A machine-learned model estimated all of the following values to approximate the stated functional; they are not calculations or measurements. Some random noise has been added.

The value we adopt for the ML-r2SCAN work of separation (relaxed separated slabs minus the joined interface, per unit area, with the impurity on its preferred side) of Ir(111) deposited over a sheet density of 7.4e14 Cr atoms per cm² on Ti-ended Ti5Si3(10-11) (Mn5Si3 structure) (remark: not checked against measurements) is 4.9 J/m².
For reference, the ML-r2SCAN segregation energy (minimum dopant energy over interface sites minus its energy within the semiconductor) for interstitial Hf sitting between the amorphous Y2Zr2O7 film and the Si3Ge(001) surface (remark: an idealized interface; a learned potential made the glass) is about -2.80 eV.
The ML-HSE06 number for the defect binding energy (pair and separate parts all uncharged, positive means bound) of the Ga_Si substitutional defect paired with Bi at a site normally held by Ge at nearest-neighbour distance in SiGe (F-43m) is about 1.55 eV.
Our ML-HSE06 estimate of the capture energy (drop in energy on adding one neutral interstitial to the neutral cluster) for interstitial Cu attached to the vacancy-dopant cluster S4V in Si (Fd-3m) is 0.92 eV.
Question: For a substitutional Al atom at the Pt7Cu (relaxed from COD 9017665)/Si(110) interface (remark: an idealized interface), what is the best-site segregation energy in ML-r2SCAN? Answer: -1.4 eV.
In the case of the Si vacancy with a single S atom replacing O as its nearest neighbour in SiO2 (P3221), the binding energy (neutral pair relative to its separate neutral parts, positive if bound) from ML-HSE06 is about 6.1 eV.
Using ML-r2SCAN, we find that the interfacial dopant segregation energy for a single Zr interstitial at the junction of Ta5B6 and Si(110) (remark: an idealized interface) is about -2.7 eV.
